Machine-learning estimates, not calculations

HfO2 [Pca21], Sr migration by the interstitial mechanism, polar orthorhombic, charge +2 by ML-r2SCAN meta-GGA -> migration barrier 2.13 eV
YOF [R-3m], W migration by the interstitial mechanism, rhombohedral, charge +6 by estimated r2SCAN meta-GGA -> migration barrier 2.76 eV
Au [Fm-3m], Pt migration by the vacancy mechanism, fcc, on Au's site, paired with a vacancy of Au by surrogate r2SCAN meta-GGA -> migration barrier 0.66 eV
aluminum, Te–vacancy pair moving on the Al sublattice by ML-estimated r2SCAN meta-GGA -> migration barrier 0.92 eV